Machine-learning estimates, not calculations

HfO2 (space group Pca21), Lu on Hf's site next to Ti on Hf's site / ML-estimated HSE (remark: shallow levels aren't counted) / (0/-) thermodynamic transition level above the valence band edge: 0.7 eV
4H-SiC (space group P63mc), Cl on C's site next to interstitial Li / ML-predicted HSE (remark: shallow levels aren't counted) / (0/-) thermodynamic transition level above the valence band edge: 3.11 eV